# Estimates from a network trained on simulations for possibly hypothetical materials (not simulated directly)

ML-r2SCAN meta-GGA gives La3NiIn (space group C2/m) an E_form of -0.37 eV/atom.

ML-r2SCAN+U gives Mg₂MnMoO₆ (space group R3̄m, No. 166) an E_form of -2.35 eV/atom.

ML-r2SCAN meta-GGA predicts that Mn3GeN (space group P-4m2) has an E_form of -0.35 eV/atom.

ML-r2SCANh gives ZnHfN₂ (space group I4̄2d, No. 122) an E_form of -1.12 eV/atom.